Predictions of a model fitted to DFT for known or invented materials:

compound	space group	method	remark	result
(21-34)-oriented Sr3MoO6 surface	R-3	ML-r²SCAN	-	ionization energy 4.1 eV
P63/mmc CaIn2P2(10-10) on Immm Rb2PtS2(011)	-	ML-r2SCAN+rVV10	this method failed a lab check	work of separation 0.5 J/m²
amorphous As17Ge12Si11Te60	-	ML-r2SCAN+rVV10	a learned potential made the glass	density 5.0 g/cm³
Ba3Au4Sb4	Immm	ML-r2SCAN+rVV10	-	estimated band gap 0.0 eV
C22H14O2	P-1	ML-r2SCAN+rVV10	-	hole mass 5 m_e
InGaTe2	R3m	ML-r²SCAN	-	formation energy -0.4 eV per atom
SnS monolayer on a Rh(110) electrode	-	ML-r2SCAN+rVV10	-	unrelaxed work of separation 3.7 J/m²
phosphorene monolayer on a Cd(0001) electrode	-	ML-r2SCAN+rVV10 with HSE06 band edges	this method failed a lab check	electron barrier 0.3 eV